Crystal  Space group  System  Functional  Remark  Result
In0.125Al0.375Ga0.5N/GaN heterojunction, strained to In0.14Al0.86N (10−10)  -  -  ML-HSE06 + spin-orbit coupling  this method failed a lab check  conduction-band edge of GaN above that of In0.125Al0.375Ga0.5N -0.02 eV
tetragonal Heusler Rh2CoSb  -  Rh diffusion via vacancies, path: the easiest  ML-r²SCAN on a learned potential's paths  -  E_mig 2.16 eV
ScGaAs2  Cmc21  -  ML-r²SCAN and r²SCAN+rVV10  -  electronic part of the relative permittivity (εel) 13.4
CaPdP2O7  #74  Cl at the O position  ML-HSE06  further charges may be stable  (1+/0) charge transition level above the VBM 1.09 eV
rubidium aluminum oxide (Rb3AlO3)  #12  (001) slab  ML-r2SCAN  -  surface energy σ 0.35 J/m2
intermetallic BaGaIr3  #191  -  ML-r2SCAN  -  G 58 GPa
Ru(0001) on LiYF4(101) (scheelite structure)  -  -  ML-r²SCAN+rVV10 with HSE06 band edges  -  Schottky barrier to the conduction band 4.27 eV
(11-1) Hf6Co2Cu3B3Ir6 surface  #12  -  ML-r2SCAN  -  work function 4.04 eV
strontium magnesium sulfide (Sr3MgS)  #221  (221) slab  ML-r2SCAN  -  surface energy σ 0.49 J/m2
Be5SeS4  #2  Se self-interstitial  ML-r²SCAN+rVV10 with HSE06 band edges  further charges may be stable  (1+/0) charge transition level above the VBM 0.77 eV
titanium manganese nitride (TiMn3N4)  #221  -  ML-r2SCAN  -  bulk modulus B0 224 GPa
Rb2SiTe3P2O17  Cmcm  -  ML-r2SCAN  -  electron effective mass 0.69 m₀